Surrogate-model predictions for possibly hypothetical materials

BaHf4O9 [I4mm] was studied in ML-r2SCAN, where its mean κ_lat at room temperature with no phonon–isotope scattering (r2SCAN phonon BTE) equals 3.7 W/(m K).